{"compound": "La2HoIn12Cu2Ni", "space_group": "Cmcm", "system": "V(Ni)[0] defect, under nickel-rich conditions", "method": "ML-r2SCAN", "formation enthalpy [eV]": 1.00}
{"compound": "triniobium germanide", "space_group": "Pm-3n", "system": "migration of the niobium vacancy, path: the easiest", "method": "ML-r2SCAN on a learned potential's paths", "diffusion barrier [eV]": 0.57}